| crystal | symmetry | case | theory | ionization energy [eV] |
|---|---|---|---|---|
| Mo3S8(10-11) | P3m1 | - | ML-r²SCAN+rVV10 | 5.50 |
| Ba4Sb2O | I4/mmm | (103) surface | ML-r²SCAN+rVV10 | 2.01 |
| Cs2AcBiS4 | P-1 | (11-1) surface | ML-r²SCAN+rVV10 | 4.35 |
| Mo2O8V(001) | C2/m | - | ML-r²SCAN+rVV10 | 7.39 |
| AgF3Ge(100) | Cmc21 | - | ML-r2SCAN meta-GGA | 6.44 |
| magnesium selenite(001) | Pnma | - | ML-r²SCAN+rVV10 | 6.69 |
| BePdCrO6 | P312 | (0001) surface | ML-r2SCAN meta-GGA | 8.10 |
| C2OSr2(001) | Pnma | - | ML-r2SCAN meta-GGA | 4.00 |
| AlAuFe2O4(102) | I-42m | - | ML-r²SCAN+rVV10 | 5.03 |
| As2Ba4Te(100) | I-42d | - | ML-r²SCAN+rVV10 | 3.53 |
| bismuth(III) oxychloride(0001) | R-3m | - | ML-r²SCAN+D4 | 7.64 |
| C3A(001) | I4/mmm | - | ML-r2SCAN meta-GGA | 4.33 |
| F2HfO8Rb2Sr2Ti2(100) | Fmm2 | - | ML-r²SCAN+rVV10 | 3.20 |
| NaLi5MgTe4 | C2/c | (11-1) surface | ML-r²SCAN+rVV10 | 4.89 |
| Ce2LiN3(131) | C2/m | - | ML-r2SCAN meta-GGA | 3.69 |
| F5O2SbTe2(111) | Cmcm | - | ML-r²SCAN+rVV10 | 7.52 |
| C14H10O5(111) | C2/c | - | ML-r2SCAN meta-GGA | 5.71 |
| scandium monosilicate(110) | Cmcm | - | ML-r²SCAN+rVV10 | 6.78 |
| Bi2O9Sr4(10-1) | P21/c | - | ML-r2SCAN meta-GGA | 5.05 |
| Cs2Fr2O9ReTc(010) | P21/c | - | ML-r2SCAN meta-GGA | 4.93 |
| GeSiS4 | I-4 | (100) surface | ML-r2SCAN meta-GGA | 6.35 |
| PtHfO4 | Pnma | (001) surface | ML-r²SCAN+U | 6.73 |
| AgCdRhSe4Zn(010) | Pc | - | ML-r2SCAN meta-GGA | 5.48 |
| Ge6Mn3Ra3S16Se2(10-1) | P21/c | - | ML-r²SCAN+rVV10 | 4.78 |